# Learned estimates of DFT results for known or invented materials (not simulated directly)

tetragonal lead titanate (100)/gadolinium tantalate (11-1) heterojunction | ML-r2SCAN+rVV10 with HSE06 band edges (remark: 4f levels left out) | valence band lineup (PbTiO3 measured from GdTaO4): 1.39 eV
Ir(111) on Ta2O5(100) (B-type pentoxide structure) | ML-r2SCAN+rVV10 with HSE06 band edges | n-type Schottky barrier: 1.32 eV
tantalum(110) on top of RbHoS2(10-14) | ML-r2SCAN+rVV10 with HSE06 band edges (remark: this method failed a lab check; 4f levels left out) | n-type Schottky barrier: 0.32 eV
ZrGe5N4 (R-3m, no. 166) | ML-r2SCAN, quasi-harmonic to first order | r²SCAN orientation-averaged coefficient of linear thermal expansion at 300 K: 7.7 10⁻⁶/K
Sr2CrN3 (Cmcm), N migration by the vacancy mechanism, path: the easiest | ML-r2SCAN on a learned potential's paths | diffusion barrier: 1.33 eV
NaYTe2 (R-3m, no. 166) | ML-r2SCAN+rVV10 | formation energy from the elements: -1.58 eV per atom
K2CuP (Cmcm, no. 63), (110) surface plane | ML-DFT (r2SCAN) | VBM depth below vacuum: 1.73 eV
nickel(111)/SrO-terminated cubic perovskite-type strontium titanate (001) interface | ML-r2SCAN+rVV10 with HSE06 band edges | n-type Schottky barrier: 0.99 eV